Estimated by a model fitted to DFT

- A-type lanthanum sesquioxide, H_{i}–Se_{O}: surrogate HSE06 complex binding energy (energy released on pairing) for Se_{O} (q = 0) + H_{i} (q = -1) → (Se_{O}-H_{i}) (q = -1) 0.27 eV
- m-hafnium(IV) oxide, V_{Hf}–Y_{Hf}: ML-HSE06 complex binding energy (energy released on pairing) for Y_{Hf} (q = -1) + V_{Hf} (q = 0) → (Y_{Hf}-V_{Hf}) (q = -1) 0.32 eV
- wurtzite GaN [P63mc], Ge on Ga's site next to interstitial Be: ML-HSE06 complex binding energy (energy released on pairing) for neutral pair from neutral constituents 0 eV
- corundum (aluminum(III) oxide), O_{i}–Li_{Al}: estimated HSE06 complex binding energy (energy released on pairing) for neutral pair from neutral constituents 2.15 eV
- B1 magnesium monoxide, V_{Mg}–Hf_{Mg}: ML-predicted HSE06 complex binding energy (energy released on pairing) for Hf_{Mg} (q = +2) + V_{Mg} (q = 0) → (Hf_{Mg}-V_{Mg}) (q = +2) 0.63 eV
- CuAu-type In0.5Ga0.5As, Cr_{i}–Si_{As}, an ordered alloy: ML-estimated HSE06 complex binding energy (energy released on pairing) for Fermi level at the conduction band minimum 0.56 eV
- cubic scandium sesquioxide, Fe_{Sc}–Cu_{Sc}: estimated HSE06 complex binding energy (energy released on pairing) for Cu_{Sc} (q = -1) + Fe_{Sc} (q = 0) → (Cu_{Sc}-Fe_{Sc}) (q = -1) 0.44 eV
- diamond-cubic Ge [Fd-3m], Ga on Ge's site next to interstitial O: ML-predicted HSE06 complex binding energy (energy released on pairing) for Ga_{Ge} (q = -1) + O_{i} (q = 0) → (Ga_{Ge}-O_{i}) (q = -1) 0.12 eV
- c-elemental silicon, F_{i}–Co_{i}: ML-predicted HSE06 complex binding energy (energy released on pairing) for Co_{i} (q = +1) + F_{i} (q = -1) → (Co_{i}-F_{i}) (q = 0) 0.95 eV
- indium gallium zinc oxide [No. 10], Hf_{In}–As_{Zn}, an ordered alloy: estimated HSE06 complex binding energy (energy released on pairing) for As_{Zn} (q = +1) + Hf_{In} (q = +1) → (As_{Zn}-Hf_{In}) (q = +2) -0.14 eV
- monoclinic zirconium(IV) oxide [No. 14], Co_{i}–Ti_{Zr}: surrogate HSE06 complex binding energy (energy released on pairing) for Ti_{Zr} (q = -1) + Co_{i} (q = 0) → (Ti_{Zr}-Co_{i}) (q = -1) 0.47 eV
- zinc blende indium monophosphide, Na_{i}–Nb_{In}: ML-estimated HSE06 complex binding energy (energy released on pairing) for Fermi level at the conduction band minimum 0.17 eV
- 3C-carborundum, Pt_{C}–P_{Si}: surrogate HSE06 complex binding energy (energy released on pairing) for P_{Si} (q = +1) + Pt_{C} (q = -1) → (P_{Si}-Pt_{C}) (q = 0) 1.39 eV
- beta-trisilicon tetranitride [No. 176], Si_{i}–Fe_{i}: surrogate HSE06 complex binding energy (energy released on pairing) for Fe_{i} (q = +1) + Si_{i} (q = +2) → (Fe_{i}-Si_{i}) (q = +3) -1.05 eV
- rutile germanium(IV) oxide, La_{Ge}–Ga_{Ge}: ML-HSE06 complex binding energy (energy released on pairing) for neutral pair from neutral constituents 1.03 eV
- ordered Hf0.5Zr0.5O2 [No. 7], Mg_{Zr}–Ag_{Hf}, an ordered alloy: estimated HSE06 complex binding energy (energy released on pairing) for Ag_{Hf} (q = 0) + Mg_{Zr} (q = 0) → (Ag_{Hf}-Mg_{Zr}) (q = 0) 1.27 eV
- B4 zinc monoxide, Ni_{Zn}–Li_{Zn}: surrogate HSE06 complex binding energy (energy released on pairing) for Li_{Zn} (q = -1) + Ni_{Zn} (q = +1) → (Li_{Zn}-Ni_{Zn}) (q = 0) 0.6 eV
- 2H-MoS2 [P63/mmc], As on S's site next to N on S's site: ML-estimated HSE06 complex binding energy (energy released on pairing) for As_{S} (q = -1) + N_{S} (q = -1) → (As_{S}-N_{S}) (q = -2) -0.13 eV
- bixbyite diindium trioxide, O_{i}–Sc_{In}: ML-estimated HSE06 complex binding energy (energy released on pairing) for neutral pair from neutral constituents 0.56 eV
- wurtzite aluminium nitride [No. 186], B_{Al}–As_{N}: ML-predicted HSE06 complex binding energy (energy released on pairing) for As_{N} (q = +2) + B_{Al} (q = +1) → (As_{N}-B_{Al}) (q = +3) 2.03 eV
- zinc-blende GaAs [F-43m], Be on Ga's site next to Fe on Ga's site: ML-HSE06 complex binding energy (energy released on pairing) for Be_{Ga} (q = -1) + Fe_{Ga} (q = -1) → (Be_{Ga}-Fe_{Ga}) (q = -2) -0.31 eV
- h-BN [P63/mmc], N on B's site next to S on N's site: estimated HSE06 complex binding energy (energy released on pairing) for N_{B} (q = -1) + S_{N} (q = 0) → (N_{B}-S_{N}) (q = -1) 3.98 eV